Properties predicted by machine learning for known or invented materials

amorphous In39Mo35Al26 oxide / ML-r2SCAN+rVV10 (remark: a learned potential made the glass) / ρ: 5.54 g/cm³
Ge₃Ir [Pm3̄m, no. 221], neutral Ge vacancy (V_{Ge}), Ge-rich / ML-r²SCAN / defect formation energy: -0.07 eV